Surrogate-model predictions

With surrogate r²SCAN+rVV10, we obtain for the La(001)/CaWO4(112) interface (remark: this method failed a lab check: a work of adhesion's change between two substrates) an ideal work of separation of 1.2 J/m^2.
With surrogate r²SCAN+rVV10, we obtain for NiSb(10-10) [P63/mmc] on an IrO2(110) [P42/mnm] substrate an ideal work of separation of 1.5 J/m^2.
With surrogate r²SCAN+rVV10, we obtain for Nb3Ge(100) [Pm-3n] on a SmSF(001) [P4/nmm] substrate (remark: this method failed a lab check: work of separation) an ideal work of separation of 2 J/m^2.
Calculations on YCu5(0001) [P6/mmm] on an InAs(110) [F-43m] substrate with surrogate r²SCAN+rVV10 (remark: this method failed a lab check: work of separation) yield an ideal work of separation of 1.8 J/m^2.
Calculations on P6/mmm ThIr5(11-21) on Pnma GeSe(100) with surrogate r²SCAN+rVV10 (remark: this method failed a lab check: work of separation) yield an ideal work of separation of 2.2 J/m^2.
With surrogate r²SCAN+rVV10, we obtain for the Al3Sc(111)/VN(001) interface (remark: this method has passed no lab check, and failed one on pairs that react) an ideal work of separation of 1.9 J/m^2.
Calculations on MgS(100) [Fm-3m] on a CaZnF4(101) [I41/a] substrate with surrogate r²SCAN+rVV10 yield an ideal work of separation of 0.9 J/m^2.
Calculations on Ti(10-10) [P63/mmc] on a Ni2Ge(100) [Pnma] substrate with surrogate r²SCAN+rVV10 yield an ideal work of separation of 4.1 J/m^2.
Calculations on NdGa2(0001) [P6/mmm] on a Pd2Si(0001) [P-62m] substrate with surrogate r²SCAN+rVV10 yield an ideal work of separation of 2.9 J/m^2.
Calculations on Fe3Al(100) [Fm-3m] on a Mg2Sn(111) [Fm-3m] substrate with surrogate r²SCAN+rVV10 (remark: this method failed a lab check: work of separation) yield an ideal work of separation of 1.8 J/m^2.
With surrogate r²SCAN+rVV10, we obtain for Im-3m Nb(110) on Fd-3m YRh2(110) an ideal work of separation of 4.3 J/m^2.
With surrogate r²SCAN+rVV10, we obtain for NdGa2(0001) [P6/mmm] on a V6Si5(110) [Ibam] substrate an ideal work of separation of 3.1 J/m^2.